Neural-network predictions for real and hypothetical materials (not calculations)

RuPSe in P2_1/c, nitrogen dopant on a selenium site
functional: ML-r²SCAN with HSE06 band edges
remark: further charges may be stable
transition level above valence band (0/-1): 0.40 eV

La2MgGeO6 in R-3, nitrogen dopant on an oxygen site
functional: ML-HSE06 hybrid DFT
remark: further charges may be stable
transition level above valence band (0/-1): 2.02 eV

CsBSe3 in P2_1/c, hydrogen interstitial defect
functional: ML-r²SCAN+rVV10 with HSE06 band edges
remark: further charges may be stable
transition level above valence band (0/-1): 0.89 eV

Rb21SiPd7F39 in Cmc2_1, native fluorine interstitial
functional: ML-HSE06 hybrid DFT
remark: further charges may be stable
transition level above valence band (0/-1): 1.25 eV

calcium yttrium zirconium oxide CaY2ZrO6 in R3, uranium dopant on a zirconium site
functional: ML-r²SCAN with HSE06 band edges
remark: further charges may be stable
transition level above valence band (0/-1): 4.77 eV

Ca2BiO2(AsO4) in Cmc2_1, nitrogen dopant on an oxygen site
functional: ML-DD-RSH-CAM
remark: further charges may be stable
transition level above valence band (0/-1): 2.56 eV

GaAl2GeSiAs3 in R3m, carbon dopant on an arsenic site
functional: ML-HSE06 hybrid DFT
remark: further charges may be stable
transition level above valence band (0/-1): 0.05 eV

yttrium metaborate in Ibam, magnesium dopant on an yttrium site
functional: ML-DD-RSH-CAM
remark: further charges may be stable
transition level above valence band (0/-1): 2.34 eV

RbBSe3 in P21/c, Sb on Se's site
functional: ML-r²SCAN+rVV10 with HSE06 band edges
remark: further charges may be stable
transition level above valence band (0/-1): 0.95 eV

indium aluminum antimonide InAl4Sb5 in Imm2, oxygen dopant on an antimony site
functional: ML-HSE06 hybrid DFT
remark: further charges may be stable
transition level above valence band (0/-1): 0.48 eV

strontium zinc telluride Sr2ZnTe3 in Pnma, zinc on the tellurium site
functional: ML-DD-RSH-CAM
remark: further charges may be stable
transition level above valence band (0/-1): 1.90 eV

Mg2InSbN4 in Pmn2_1, iron dopant on an indium site
functional: ML-r²SCAN with HSE06 band edges
remark: further charges may be stable
transition level above valence band (0/-1): 2.52 eV